Compound & Symmetry & Method & ħω_p [eV] \\
\hline
ErZr₁₄Hf & Amm2, no. 38 & ML-r2SCAN & 2.7 \\